# Predictions of a model fitted to DFT for real and hypothetical materials

ML-r2SCAN+rVV10 with HSE06 band edges gives cubic HfO<sub>2</sub> (111) with a rhombohedral PtTe (0001) overlayer (remark: this method failed a lab check) a Schottky barrier to the conduction band of 2.53 eV.
ML-r2SCAN+rVV10 with HSE06 band edges predicts that cubic OsSi (100) with a hexagonal Ti<sub>2</sub>GaN (0001) overlayer (remark: this method failed a lab check) has a Schottky barrier to the conduction band of 0.67 eV.
ML-r2SCAN+rVV10 with HSE06 band edges gives rhombohedral Bi<sub>2</sub>Te<sub>3</sub> (0001) with a cubic SmRh (110) overlayer (remark: this method failed a lab check; 4f levels left out) a Schottky barrier to the conduction band of -0.63 eV.
ML-r2SCAN+rVV10 with HSE06 band edges gives cubic NaBr (100) with a tetragonal NbGa<sub>3</sub> (001) overlayer (remark: this method failed a lab check) a Schottky barrier to the conduction band of 1.84 eV.
ML-r2SCAN+rVV10 with HSE06 band edges predicts that cubic CdF<sub>2</sub> (111) with a rhombohedral Bi (01-12) overlayer, fit 2 (remark: this method failed a lab check) has a Schottky barrier to the conduction band of 0.36 eV.
ML-r2SCAN+rVV10 with HSE06 band edges gives tetragonal Ba<sub>2</sub>OTe (001) with a cubic Fe (110) overlayer (remark: this method failed a lab check) a Schottky barrier to the conduction band of 0.08 eV.
ML-r2SCAN+rVV10 with HSE06 band edges gives P4/mmm MnIr(110) on I-42d CuAlTe2(103), fit 4 (remark: this method failed a lab check) a Schottky barrier to the conduction band of 1.62 eV.
ML-r2SCAN+rVV10 with HSE06 band edges predicts that hexagonal WSe<sub>2</sub> (0001) with an orthorhombic Co<sub>2</sub>Si (100) overlayer (remark: this method failed a lab check) has a Schottky barrier to the conduction band of 0.56 eV.
ML-r2SCAN+rVV10 with HSE06 band edges gives hexagonal AlN (10-10) with an orthorhombic Pt<sub>3</sub>Ge<sub>2</sub> (100) overlayer (remark: this method failed a lab check) a Schottky barrier to the conduction band of 3.27 eV.
ML-r2SCAN+rVV10 with HSE06 band edges gives orthorhombic MgNb<sub>2</sub>O<sub>6</sub> (010) with a cubic TaN (100) overlayer (remark: this method failed a lab check) a Schottky barrier to the conduction band of 0.65 eV.
ML-r2SCAN+rVV10 with HSE06 band edges gives monoclinic HfZrO<sub>4</sub> (001) [ferroelectric hafnia (100)] with a hexagonal BaAg<sub>5</sub> (11-21) overlayer (remark: this method failed a lab check) a Schottky barrier to the conduction band of 1.12 eV.
ML-r2SCAN+rVV10 with HSE06 band edges predicts that Fd-3m ZrW2(100) on P212121 BaSiO3(001) (remark: this method failed a lab check) has a Schottky barrier to the conduction band of 1.20 eV.
ML-r2SCAN+rVV10 with HSE06 band edges gives triclinic HfZrO<sub>4</sub> (001) [baddeleyite (001)] with a cubic Nb (110) overlayer, fit 2 (remark: this method failed a lab check) a Schottky barrier to the conduction band of 1.08 eV.
ML-r2SCAN+rVV10 with HSE06 band edges gives Im-3m Fe(110) on P42/nmc ZrO2(100), fit 4 (remark: this method failed a lab check) a Schottky barrier to the conduction band of 1.39 eV.
ML-r2SCAN+rVV10 with HSE06 band edges predicts that monoclinic GeS<sub>2</sub> (001) with an orthorhombic Co<sub>2</sub>Si (100) overlayer (remark: this method failed a lab check) has a Schottky barrier to the conduction band of 1.71 eV.
ML-r2SCAN+rVV10 with HSE06 band edges predicts that Pm-3n Nb3Pt(100) on P42/mbc PdSe(100) (remark: this method failed a lab check) has a Schottky barrier to the conduction band of 0.15 eV.
ML-r2SCAN+rVV10 with HSE06 band edges gives trigonal BaMg<sub>2</sub>P<sub>2</sub> (10-11) with a cubic Fe (100) overlayer (remark: this method failed a lab check) a Schottky barrier to the conduction band of 0.10 eV.
ML-r2SCAN+rVV10 with HSE06 band edges gives rhombohedral Ag<sub>3</sub>AsS<sub>3</sub> (11-20) with a hexagonal V<sub>2</sub>AlC (0001) overlayer (remark: this method failed a lab check) a Schottky barrier to the conduction band of 1.23 eV.
ML-r2SCAN+rVV10 with HSE06 band edges predicts that P63/mmc Tl(0001) on R-3m AgInO2(01-12) (remark: this method failed a lab check) has a Schottky barrier to the conduction band of -0.08 eV.
ML-r2SCAN+rVV10 with HSE06 band edges predicts that Fm-3m YH2(111) on Fm-3m NaF(100) (remark: this method failed a lab check) has a Schottky barrier to the conduction band of 1.76 eV.
ML-r2SCAN+rVV10 with HSE06 band edges gives cubic InSb (110) with a cubic Au (100) overlayer (remark: this method failed a lab check) a Schottky barrier to the conduction band of -0.17 eV.
ML-r2SCAN+rVV10 with HSE06 band edges gives Imma BaAg2(011) on F-43m BAs(110), fit 3 (remark: this method failed a lab check) a Schottky barrier to the conduction band of 1.24 eV.
ML-r2SCAN+rVV10 with HSE06 band edges gives tetragonal Cu<sub>2</sub>WS<sub>4</sub> (001) with a tetragonal CuAl<sub>2</sub> (101) overlayer (remark: this method failed a lab check) a Schottky barrier to the conduction band of 0.55 eV.
ML-r2SCAN+rVV10 with HSE06 band edges gives orthorhombic InGaN<sub>2</sub> (100) [wurtzite (11-20)] with an orthorhombic NiSi (001) overlayer (remark: this method failed a lab check) a Schottky barrier to the conduction band of -0.17 eV.
ML-r2SCAN+rVV10 with HSE06 band edges predicts that rhombohedral MgB<sub>9</sub>N (10-11) with a tetragonal CoPt (100) overlayer (remark: this method failed a lab check) has a Schottky barrier to the conduction band of 1.34 eV.
ML-r2SCAN+rVV10 with HSE06 band edges gives P4/mmm Ba2Nb5O9(001) on I-42d CdGeAs2(110) (remark: this method failed a lab check) a Schottky barrier to the conduction band of 0.02 eV.
ML-r2SCAN+rVV10 with HSE06 band edges predicts that Fm-3m Au(111) on Fm-3m MgS(100) (remark: this method failed a lab check) has a Schottky barrier to the conduction band of 1.99 eV.
ML-r2SCAN+rVV10 with HSE06 band edges predicts that rhombohedral Bi<sub>2</sub>Te<sub>2</sub>S (0001) with a cubic Cu (111) overlayer (remark: this method failed a lab check) has a Schottky barrier to the conduction band of -0.81 eV.
ML-r2SCAN+rVV10 with HSE06 band edges gives cubic ZrCoBi (100) with a tetragonal Nb<sub>5</sub>Si<sub>3</sub> (100) overlayer (remark: this method failed a lab check) a Schottky barrier to the conduction band of 0.44 eV.
ML-r2SCAN+rVV10 with HSE06 band edges predicts that P63/mmc C(0001) on Pm-3m LaAlO3(110) (remark: this method failed a lab check) has a Schottky barrier to the conduction band of 1.93 eV.
ML-r2SCAN+rVV10 with HSE06 band edges predicts that P4/mmm NbIr(101) on F-43m AlP(110) (remark: this method failed a lab check) has a Schottky barrier to the conduction band of 0.60 eV.
ML-r2SCAN+rVV10 with HSE06 band edges gives tetragonal In<sub>2</sub>S<sub>3</sub> (001) with a cubic Th (100) overlayer (remark: this method failed a lab check) a Schottky barrier to the conduction band of -0.04 eV.